Predictions of a model fitted to DFT for known or invented materials.

We ran ML-r2SCAN with HSE06 band edges on the Hf3Si2/β-Ga2O3(100) interface (remark: this method failed a lab check) and found that its Φ_Bn is 0.1 eV. We ran ML-r2SCAN with HSE06 band edges on the YGa6/GaAs(001) interface (remark: this method failed a lab check) and found that its Φ_Bn is 0.4 eV. When the HfN/β-Ga2O3(100) interface is calculated with ML-r2SCAN with HSE06 band edges (remark: this method failed a lab check), the Φ_Bn is 0.0 eV. When the YRh/AlGaN2(000-1) interface is calculated with ML-r2SCAN with HSE06 band edges (remark: this method failed a lab check), the Φ_Bn is 1.9 eV. We ran ML-r2SCAN with HSE06 band edges on the Be5Au/AlGaN2(0001) interface (remark: this method failed a lab check) and found that its Φ_Bn is 0.5 eV. We ran ML-r2SCAN with HSE06 band edges on the TiZn2/6H-SiC(0001) interface (remark: this method failed a lab check) and found that its Φ_Bn is 0.7 eV. We ran ML-r2SCAN with HSE06 band edges on Y2Au on ZnO(0001) (remark: this method failed a lab check) and found that its Φ_Bn is -0.2 eV. We ran ML-r2SCAN with HSE06 band edges on RhSn2 on SiGe(001) (remark: this method failed a lab check) and found that its Φ_Bn is 0.8 eV. We ran ML-r2SCAN with HSE06 band edges on the TiNi3/GaN(0001) interface (remark: this method failed a lab check) and found that its Φ_Bn is 1.1 eV. We ran ML-r2SCAN with HSE06 band edges on the Ti2Ga/6H-SiC(0001) interface (remark: this method failed a lab check) and found that its Φ_Bn is 0.7 eV. When the LaIr5/AlGaAs2(001) interface is calculated with ML-r2SCAN with HSE06 band edges (remark: this method failed a lab check), the Φ_Bn is 0.8 eV. We ran ML-r2SCAN with HSE06 band edges on MoRh3 on Ga2AsP(001) (remark: this method failed a lab check) and found that its Φ_Bn is 1.1 eV. We ran ML-r2SCAN with HSE06 band edges on the Nb3In/Ga2AsSb(110) interface (remark: this method failed a lab check) and found that its Φ_Bn is 0.1 eV. When the NbPt2/Cd2SeTe(110) interface is calculated with ML-r2SCAN with HSE06 band edges (remark: this method failed a lab check), the Φ_Bn is -0.1 eV. We ran ML-r2SCAN with HSE06 band edges on the Au3Zn/4H-SiC(000-1) interface (remark: this method failed a lab check) and found that its Φ_Bn is 1.6 eV. When ReB2 on diamond(111) is calculated with ML-r2SCAN with HSE06 band edges (remark: this method failed a lab check), the Φ_Bn is 4.3 eV.